These calculated values have been blurred a little, so none is exact

[approximate HSE06] wurtzite GaN (space group P63mc), In on Ga's site next to interstitial F (remark: In_Ga–F_i(+1) is lower with its parts further apart; In_Ga–F_i can rearrange into a lower defect; the host may rearrange around In_Ga–F_i(+1)): transition level ε(+1/-1) measured from the VBM = 0.32 eV